Machine-learning estimates, not calculations

Calculations on I4/mmm SrGa4(103) covered by Fm-3m Ag(110) with ML-r2SCAN+rVV10 yield a work of separation of 1.67 J/m².
With ML-r2SCAN+rVV10, we obtain for Pnma LaAsTe(001) covered by P-4m2 AlInP2(100) [zincblende (110)] a work of separation of 0.68 J/m².
With ML-r2SCAN+rVV10, we obtain for Fm-3m NaBr(100) covered by P4/mmm TiAlN2(001) [rock salt (100)] (remark: this method failed a lab check: work of separation) a work of separation of 0.64 J/m².
With ML-r2SCAN+rVV10, we obtain for Pm-3m AuZn(100) covered by R-3c Ni3C(01-12) a work of separation of 3.73 J/m².
Calculations on Fm-3m GeTe(100) covered by Fd-3m MgCu2(110) with ML-r2SCAN+rVV10 (remark: this method failed a lab check: work of separation) yield a work of separation of 1.72 J/m².
With ML-r2SCAN+rVV10, we obtain for Cmcm ZrSi(010) on P4/mcc TaTe4(110) a work of separation of 0.79 J/m².
Calculations on Ir(001) on NaCl(110) (rock salt structure) with ML-r2SCAN+rVV10 (remark: this method failed a lab check: a work of adhesion's change between two substrates) yield a work of separation of 0.81 J/m².
Calculations on Cmcm Zr3AlN(001) on Fddd Ag2SO4(001) with ML-r2SCAN+rVV10 (remark: this method failed a lab check: work of separation) yield a work of separation of 2.5 J/m².